* ordered Ti0.5Hf0.5O2 in Cmmm, Hf_Ti + Ti_Hf antisite pair, charge: 0: ML-r2SCAN antisite pair formation energy (nearby sites) -0.1 eV